Values estimated by a neural network for possibly hypothetical materials (not first-principles results).

Compound	Space group	Theory	Debye temperature θD [K]
Al3AsP2	I4/mmm	ML-r2SCAN+rVV10	530
Na2SnO2	P2_12_12_1	ML-r²SCAN	313
C12H24Cl2CuN4O18Sr2	P-1	ML-r2SCAN+rVV10	332
Ag4ZnP12	P21/c	ML-r²SCAN	336
Zr6Ca5Rh	Pmma	ML-r²SCAN	259
Rb2SnAs2S6	P-3	ML-r2SCAN+rVV10	238
CaMn4Si6Pb7O25	C2/c	ML-r²SCAN	333
La4BiS2Se	P2/m	ML-r2SCAN+rVV10	263
Mg3Ir2Cu	Cmmm	ML-r²SCAN	349
Ba2Ga4Bi2PtO13	I-4	ML-r²SCAN	291
Pd2BSb3	P-4m2	ML-r²SCAN	256
CuV3(RuO4)6	P1	ML-r2SCAN+U	470
Rh4SnBi	P4/mmm	ML-r2SCAN+rVV10	276
Sc8InGa2	Immm	ML-r²SCAN	362
WTa3As4	Pmmm	ML-r²SCAN	363
CsPd2SnAs	I4/mmm	ML-r²SCAN	179
LaTb4Se8	R-3m	ML-r²SCAN	179
Pt5Cr3	P4/mmm	ML-r²SCAN	342
Ir2PdO6	P-31m	ML-r2SCAN+U+rVV10	426
BiAu2GaO4	P-3m1	ML-r2SCAN+U	238
LaTa2Cu3	P3_121	ML-r²SCAN	248
ScZrAu	P-62m	ML-r²SCAN	242
Ni5GeP2	Immm	ML-r²SCAN	411
Cd3HgTe2O10	Cmcm	ML-r²SCAN	332